Estimated by a model fitted to DFT

Formula & Theory & Remark & Work of separation [J/m²] \\
\hline
Fm$\bar{3}$m YSb (100)/R$\bar{3}$m SrSn$_{2}$As$_{2}$ (0001) interface & ML-estimated r2SCAN+rVV10 & - & 0.47 \\
Pm-3m CuAu3(111) on Pnma SrZnO2(001) & ML-estimated r2SCAN+rVV10 & this method failed a lab check: work of separation & 1.3 \\